Neural-network predictions for possibly hypothetical materials (not calculations).

a-Mg<sub>0.9</sub>Ge<sub>0.1</sub>O<sub>1.1</sub> deposited on Ga<sub>2</sub>AsP was studied in ML-r²SCAN with hybrid band edges (remark: a learned potential made the glass; this method failed a lab check), where its electron barrier equals 1.0 eV. The point defect N<sub>Te</sub> in RuTe<sub>2</sub> (Pa-3) (in the growth that favours it most) was studied in ML-r²SCAN with HSE06 band edges (remark: further charges may be stable), where its formation energy with Fermi level in mid gap equals 4.4 eV.